Ni2Zn2SnSi [#99] / ML-r²SCAN / plasmonic quality −ε1/ε2 at 633 nm 0.2